Estimates for ideal, clean interfaces

Al(100) [Fm$\bar{3}$m]/WN(10$\bar{1}$2) [P$\bar{6}$m2] was studied in ML-predicted r2SCAN+rVV10, where its interfacial work of separation equals 3.93 J/m².
Within ML-predicted r2SCAN+rVV10, P63/mmc ScTe(10-11) on F-43m BAs(110) (remark: this method failed a lab check: work of separation) is found to have an interfacial work of separation of 1.51 J/m².
Within ML-predicted r2SCAN+rVV10, PbS(100) [Fm$\bar{3}$m]/MgI$_2$(0001) [P$\bar{3}$m1] is found to have an interfacial work of separation of 0.23 J/m².
Within ML-predicted r2SCAN+rVV10, ZrRh$_3$(111) [Pm$\bar{3}$m]/NbIr(101) [P4/mmm] is found to have an interfacial work of separation of 5.29 J/m².
Within ML-predicted r2SCAN+rVV10, Rh$_2$P(111) [Fm$\bar{3}$m]/SiC$_2$N$_4$(110) [Pn$\bar{3}$m] (remark: this method failed a lab check: work of separation) is found to have an interfacial work of separation of 0.46 J/m².
CuAlTe$_2$(001) [I$\bar{4}$2d]/PbS(110) [Fm$\bar{3}$m] was studied in ML-predicted r2SCAN+rVV10, where its interfacial work of separation equals 0.46 J/m².
ThGe(100) [Fm$\bar{3}$m]/YCuO$_2$(11$\bar{2}$2) [P6$_3$/mmc] was studied in ML-predicted r2SCAN+rVV10 (remark: this method failed a lab check: work of separation), where its interfacial work of separation equals 1.48 J/m².
Within ML-predicted r2SCAN+rVV10, LiI(100) [Fm$\bar{3}$m]/SrSnO$_3$(010) [Pnma] is found to have an interfacial work of separation of 1.27 J/m².
SrS(100) [Fm$\bar{3}$m]/LaSeF(0001) [P6$_3$/mmc] was studied in ML-predicted r2SCAN+rVV10, where its interfacial work of separation equals 0.73 J/m².
P63/mmc MnTe(0001) on I4/m Ga2Te5(100) was studied in ML-predicted r2SCAN+rVV10, where its interfacial work of separation equals 0.52 J/m².
Within ML-predicted r2SCAN+rVV10, ScAl$_3$(111) [Pm$\bar{3}$m]/Co$_2$MnGa(110) [Fm$\bar{3}$m] is found to have an interfacial work of separation of 3.49 J/m².
Zn(0001) [P6$_3$/mmc]/Nb$_3$Te(111) [Pm$\bar{3}$n] was studied in ML-predicted r2SCAN+rVV10, where its interfacial work of separation equals 3.1 J/m².
RbSmS$_2$(10$\bar{1}$4) [R$\bar{3}$m]/BN(0001) [P6$_3$/mmc] was studied in ML-predicted r2SCAN+rVV10, where its interfacial work of separation equals 0.26 J/m².
LaCd(111) [Pm$\bar{3}$m]/CoSn$_2$(100) [I4/mcm] was studied in ML-predicted r2SCAN+rVV10, where its interfacial work of separation equals 2.59 J/m².
Ti$_5$Al$_2$C$_3$(0001) [R$\bar{3}$m]/Bi(0001) [R$\bar{3}$m] was studied in ML-predicted r2SCAN+rVV10, where its interfacial work of separation equals 1.85 J/m².
R3m Ga3PO7(11-20) on I4/mmm Ca4As2O(101) was studied in ML-predicted r2SCAN+rVV10, where its interfacial work of separation equals 2.49 J/m².
Within ML-predicted r2SCAN+rVV10, Ta$_5$Ge$_3$(110) [I4/mcm]/TaN(11$\bar{2}$0) [P$\bar{6}$m2] is found to have an interfacial work of separation of 4.07 J/m².
Within ML-predicted r2SCAN+rVV10, Er(0001) [P6$_3$/mmc]/PtSn$_2$(111) [Fm$\bar{3}$m] is found to have an interfacial work of separation of 2.62 J/m².
Pm-3m NdHg(100) on Fm-3m ScS(100) was studied in ML-predicted r2SCAN+rVV10, where its interfacial work of separation equals 1.81 J/m².
P42/mnm SnO2(101) on P4/mbm KAlF4(102) was studied in ML-predicted r2SCAN+rVV10, where its interfacial work of separation equals 0.91 J/m².
In(001) [I4/mmm]/NaAlF$_4$(010) [Cmcm] was studied in ML-predicted r2SCAN+rVV10 (remark: this method failed a lab check: work of separation), where its interfacial work of separation equals 0.19 J/m².
Er$_2$O$_2$Se(0001) [P$\bar{3}$m1]/Na$_3$As(0001) [P6$_3$/mmc] was studied in ML-predicted r2SCAN+rVV10, where its interfacial work of separation equals 0.44 J/m².
VB$_2$(10$\bar{1}$2) [P6/mmm]/Li$_2$AgSb(100) [F$\bar{4}$3m] was studied in ML-predicted r2SCAN+rVV10 (remark: this method failed a lab check: work of separation), where its interfacial work of separation equals 2.26 J/m².
ZnSnSb$_2$(110) [I$\bar{4}$2d]/KCl(100) [Fm$\bar{3}$m] was studied in ML-predicted r2SCAN+rVV10, where its interfacial work of separation equals 0.23 J/m².
R-3m Sb(0001) on P4bm Ba2TiSi2O8(100) was studied in ML-predicted r2SCAN+rVV10 (remark: this method failed a lab check: work of separation), where its interfacial work of separation equals 0.31 J/m².
KTaO$_3$(110) [Pm$\bar{3}$m]/PbClF(001) [P4/nmm] was studied in ML-predicted r2SCAN+rVV10, where its interfacial work of separation equals 0.69 J/m².
PtSi(101) [Pnma]/Co$_2$MnAl(111) [Fm$\bar{3}$m] was studied in ML-predicted r2SCAN+rVV10, where its interfacial work of separation equals 3.92 J/m².
TaP(101) [I4$_1$md]/Y$_2$BiO$_2$(103) [I4/mmm] was studied in ML-predicted r2SCAN+rVV10, where its interfacial work of separation equals 1.53 J/m².
Within ML-predicted r2SCAN+rVV10, Sc$_2$C(10$\bar{1}$0) [P$\bar{3}$m1]/CaF$_2$(111) [Fm$\bar{3}$m] (remark: this method failed a lab check: work of separation) is found to have an interfacial work of separation of 0.96 J/m².
Pnma Co2Si(001) on Pm-3m YMg(111) was studied in ML-predicted r2SCAN+rVV10, where its interfacial work of separation equals 2.97 J/m².
Within ML-predicted r2SCAN+rVV10, Co$_2$FeAl(111) [Fm$\bar{3}$m]/TaS$_2$(0001) [P6$_3$/mmc] is found to have an interfacial work of separation of 1.91 J/m².
Within ML-predicted r2SCAN+rVV10, YMg(100) [Pm$\bar{3}$m]/ZrMo$_2$(111) [Fd$\bar{3}$m] is found to have an interfacial work of separation of 3.18 J/m².